Estimates, from a fitted model

Columns: ML-estimated ΔH_f [eV per atom]; ML-estimated Debye characteristic temperature [K]; ML-estimated modulus of compression [gigapascals]
monoclinic SbF5 (C2/m, monoclinic): -2.3 230 15
BRh3: -0.23 370 260
Cu3Si: -0.09 390 140
K5CdZn2Cl11: -1.9 200 19
Hf3Sr8CO15: -3.3 400 110
Rh2FeO4: -1.1 390 190
rhombohedral Ga2Be17 (R-3m, rhombohedral): -0.03 970 110
CsAs3: -0.32 130 12
VCsO2F2: -2.7 220 24
SiSb3: 0.01 210 40
TeAsRh: -0.58 350 140
NRe: -0.07 440 340
Ca2P: -1.1 360 49
Y2LaF9: -4.5 390 100
Sm2BaSe4: -2.2 220 53
HgNO2: -0.17 150 25
ZrSi2Se6: -0.9 190 21
Ba2C: -0.02 130 20
Ta3Gd: 0.05 190 120
Ga4S3 (Ia-3d): -0.69 310 45
NaSiInO4: -2.5 490 100
SrNb6: 0.08 240 120
CdF4: -1.4 240 31
ZnGe2: 0.02 300 65